Neural-network predictions for materials that may not exist (not calculations).

Compound  Space group  System  Method  Remark  Result
amorphous Al-B-Si-O-N (cation ratio Al:B:Si = 73:14:13, N/(N+O) = 0.5)  -  -  ML-r2SCAN+rVV10  a learned potential made the glass  formation energy -2.11 eV/atom
VIr electrode on ZrO$_2$  -  -  ML-r2SCAN meta-GGA  a learned potential made the glass; this method failed a lab check  effective work function 4.25 eV
NiSnSi$_2$O$_6$  C2/c  -  ML-HSE06 hybrid DFT  -  predicted band gap 3.94 eV
Rb$_2$Ce$_2$ScS$_6$  C2/m  -  ML-r2SCAN+rVV10  -  plasma frequency 0.27 eV
RbGaS$_2$  C2/c  -  ML-r2SCAN+rVV10  -  formation energy -1.25 eV per atom
La$_2$PdSiO$_6$  Pnma  at 300 K  ML-r2SCAN+rVV10  -  isotopically pure lattice thermal conductivity 3.6 W/(m K)
La$_{16}$CdNi$_7$Ir$_8$O$_{48}$  P$\bar{1}$  pair of Ir_Ni and Ni_Ir antisite defects, charge: 0  ML-r2SCAN+U  -  energy to exchange two nearby atoms 0.48 eV
Ti$_4$VPd(11$\bar{2}$)  C2/m  -  ML-r2SCAN meta-GGA  -  surface energy 1.97 J/m²
Y4Sc5Te3Se7  P21/c  -  ML-r2SCAN meta-GGA  -  bulk modulus 71 GPa
LaAc$_4$Pd$_4$(010)  C2/m  -  ML-RPBE  -  adsorption energy of O by RPBE -2.41 eV
VMoOSe3  P3m1  -  ML-r2SCAN+rVV10  -  formation energy -1.12 eV per atom
Al$_4$NiS$_2$  Im$\bar{3}$m  -  ML-r2SCAN meta-GGA  -  plasma frequency 1.77 eV
amorphous Sn44Al37Zn14Hf5 oxide  -  -  ML-r2SCAN+rVV10  a learned potential made the glass  formation energy -2.34 eV/atom
NiAuSn2Bi4  P3m1  -  ML-r2SCAN+rVV10  -  predicted band gap 0.00 eV
Fm$\bar{3}$m Pt (111) on a Cmcm LaRh (010) substrate  -  -  ML-r2SCAN+rVV10  this method failed a lab check  work of separation 3.36 J/m²
AuLa$_2$As$_3$  Cc  -  ML-r2SCAN+rVV10  -  formation energy -1.21 eV per atom
PdCu$_3$ contact on BP (110)  -  -  ML-r2SCAN with HSE06 band edges  this method failed a lab check  electron barrier 1.28 eV
P42/mnm ZnF2(100) on F-43m GaAs(110), fit 2  -  -  ML-r2SCAN+rVV10 with HSE06 band edges  -  valence offset (film less substrate) -4.79 eV
amorphous TaSiO$_x$ (Ta:Si = 63:37)  -  -  ML-r2SCAN meta-GGA  a learned potential made the glass  formation energy -2.92 eV/atom
CoAl on O-terminated diamond(110)  -  -  ML-r2SCAN with HSE06 band edges  this method failed a lab check  electron barrier 3.56 eV
Rb$_2$NaMnO$_4$  P2$_1$/m  -  ML-r2SCAN+U  -  hole mass 7.6 m_e
Ba$_4$YMg$_3$Sn$_4$Bi$_4$  I4/mmm  -  ML-r2SCAN meta-GGA  -  phonon-limited resistivity at 300 K 69 μΩ cm
Pbcm CaNb2O4(011) on P4/nmm Ba2OTe(001)  -  -  ML-r2SCAN+rVV10 with HSE06 band edges  -  valence offset (film less substrate) 1.62 eV
ScRh contact on AlSb (110)  -  -  ML-r2SCAN meta-GGA  -  interface energy 0.41 J/m²
Er$_4$B$_6$O$_{15}$  C2/c  -  ML-r2SCAN meta-GGA  -  mean lattice thermal conductivity with one isotope of each element at 300 K by the Boltzmann equation in r2SCAN 4.7 W/(m K)
KTa0.5Nb0.5O3/LaAl0.75Y0.25O3 on NdGaO3(001)  -  -  an ML model of a dielectric-dependent hybrid with spin–orbit coupling  this method failed a lab check  electron barrier from the first layer into the second 3.04 eV
TlFePO$_4$  Cmcm  -  ML-r2SCAN+U and HSE06  -  electronic permittivity 3.62
P2$_1$ HfZrO$_4$ (001) [ferroelectric hafnia (100)]/R$\bar{3}$c Al$_2$O$_3$ (0001) stack  -  -  ML-r2SCAN+rVV10 with HSE06 band edges  -  valence offset (film less substrate) -0.54 eV
Cr$_2$S$_3$Se$_3$  Pmn2$_1$  neutral S-site vacancy, S-rich  ML-r2SCAN+rVV10  -  formation energy 1.23 eV
amorphous Sn–Se–S (32 at.% Sn, 7 at.% Se and 61 at.% S)  -  -  ML-r2SCAN+rVV10  a learned potential made the glass  density 3.97 g/cm³
TiMo$_3$P$_4$(10$\bar{1}$)  Pm  -  ML-RPBE  -  adsorption energy of H by RPBE -0.58 eV
AuIn$_2$ (111)–ML BiOBr interface  -  -  ML-r2SCAN+rVV10  -  unrelaxed work of separation 0.28 J/m²